Surrogate-model predictions

La(111)/KBr(110) stack
functional: surrogate r2SCAN+rVV10
remark: this method failed a lab check: a work of adhesion's change between two substrates
work of separation: 0.5 J/m²

Au(001) on YB6(111) (calcium hexaboride structure)
functional: surrogate r2SCAN+rVV10
remark: this method has passed no lab check, and failed one on pairs that react
work of separation: 2 J/m²

Ag2O(110) (Pn-3m) with a NbTe4(100) (P4/mcc) overlayer
functional: surrogate r2SCAN+rVV10
remark: this method failed a lab check: work of separation
work of separation: 1 J/m²

Cu3TaS4(110) (P-43m) with a GaAs(110) (F-43m) overlayer
functional: surrogate r2SCAN+rVV10
work of separation: 0.8 J/m²

Nb3Se4(10-10) (P63/m) with a Nb3Si2(100) (P4/mbm) overlayer
functional: surrogate r2SCAN+rVV10
work of separation: 2.6 J/m²

P63/mmc La(0001) on P6/mmm YB2(10-11)
functional: surrogate r2SCAN+rVV10
work of separation: 2.2 J/m²

RbLaS2(10-14) (R-3m) with a TiNiSn(110) (F-43m) overlayer
functional: surrogate r2SCAN+rVV10
work of separation: 1.1 J/m²

C2/m Sr2Ru3O10(100) on P63/mmc MoS2(0001)
functional: surrogate r2SCAN+rVV10
remark: this method failed a lab check: work of separation
work of separation: 0.4 J/m²